Estimates from a network trained on simulations (not first-principles results).

Within ML-r2SCAN meta-GGA, FePtTi [I4mm] is found to have an elastic constant (C11) of 227 GPa.
Within ML-r2SCAN meta-GGA, C$_{4}$N$_{4}$Na$_{2}$Pd [P2$_{1}$/c] is found to have an elastic constant (C11) of 25 GPa.